Rough figures, taken from calculations and perturbed at random

We ran approximate r2SCAN on diffusion of interstitial S in ZrSiO4 (I41/amd) (zircon-type, q = +2) and found that its barrier to migration in the [0 0 1] direction is 1.76 eV.
When diffusion of interstitial Mo in ZnTe (F-43m) (zinc-blende, q = 0) is calculated with approximate HSE06 (remark: The search reached its limit of time before it had tried every likely hop, so a lower path is likelier than usual; At the highest saddle the closed shell isn't the lowest electronic state; If the spin changes on the way, to 4 unpaired electrons, the barrier in r2SCAN could be as low as 0.58 eV; If the spin changes on the way, to 4 unpaired electrons, the barrier in HSE06 could be as low as 0.59 eV; If the spin changes on the way, to 2 unpaired electrons, the barrier in r2SCAN in the smaller cell could be as low as 1.16 eV), the migration energy (Em) for three-dimensional transport is 2.07 eV.